{"compound": "CaGa₂O₄ (calcium gallate)", "space_group": "R3̄", "method": "ML-r²SCAN", "static k value": 7.9}
{"compound": "Ho3Zn2Ga7N2O14", "space_group": "Pca21", "method": "ML-r²SCAN", "static k value": 11.1}
{"compound": "LuGdRb₂O₄", "space_group": "I4₁/amd", "method": "ML-r²SCAN", "static k value": 17.5}
{"compound": "Sn₂MgCa₂BaO₈", "space_group": "Imma", "method": "ML-r²SCAN", "static k value": 16.1}
{"compound": "Hg₂Te₂S₅", "space_group": "Imm2", "method": "ML-r2SCAN and r2SCAN+rVV10", "static k value": 24.7}
{"compound": "ordered Mg₀.₅Zn₂.₅Be₂S₅", "space_group": "Cm", "method": "ML-r2SCAN, with HSE06's ε∞", "static k value": 7.8}
{"compound": "AgNaCO₃", "space_group": "Ibca", "method": "ML-r²SCAN", "static k value": 6.42}
{"compound": "Te2O3Cl2", "space_group": "P-1", "method": "ML-r2SCAN and r2SCAN+rVV10", "static k value": 21.2}
{"compound": "C20H10N4O2", "space_group": "P-1", "method": "ML-r2SCAN+rVV10 and HSE06", "static k value": 4.51}
{"compound": "ordered In₀.₅Ga₀.₅Te", "space_group": "Pnma", "method": "ML-r2SCAN and r2SCAN+rVV10", "static k value": 13.6}
{"compound": "KHTeO3", "space_group": "P-1", "method": "ML-r²SCAN", "static k value": 7.9}
{"compound": "H₂₃C₂₃N₅O₅", "space_group": "P1̄", "method": "ML-r²SCAN", "static k value": 4.16}
{"compound": "ScAgS₂", "space_group": "R3m", "method": "ML-r2SCANh", "static k value": 16.9}
{"compound": "AlGaZnTeSe₃", "space_group": "P1̄", "method": "ML-r2SCAN and r2SCAN+rVV10", "static k value": 9.3}
{"compound": "Zn5TeSe4", "space_group": "P3m1", "method": "ML-r2SCAN and r2SCAN+rVV10", "static k value": 9.5}
{"compound": "CrZnTeO₆", "space_group": "P3̄1c", "method": "ML-r2SCAN and HSE06", "static k value": 16.2}
{"compound": "Ca₃SiP₄", "space_group": "Pnma", "method": "ML-r2SCAN and r2SCAN+rVV10", "static k value": 16.2}
{"compound": "ScNiAg₂F₇", "space_group": "Imm2", "method": "ML-r2SCAN+U and HSE06", "static k value": 9.7}
{"compound": "BeAg₂GeSe₄", "space_group": "I4̄", "method": "ML-r²SCAN", "static k value": 10.5}
{"compound": "NiNbRb₂S₄", "space_group": "Fddd", "method": "ML-r2SCAN and r2SCAN+rVV10", "static k value": 7.5}
{"compound": "Mo₃ZrCs₂O₁₂", "space_group": "C2/c", "method": "ML-HSE06", "static k value": 9.8}
{"compound": "NbInO₃", "space_group": "Pca2₁", "method": "ML-r²SCAN", "static k value": 51.2}
{"compound": "InCdCuSe₃", "space_group": "I4̄2d", "method": "ML-r2SCAN and r2SCAN+rVV10", "static k value": 12.7}
{"compound": "YTa3O9", "space_group": "P21/m", "method": "ML-r²SCAN", "static k value": 34.2}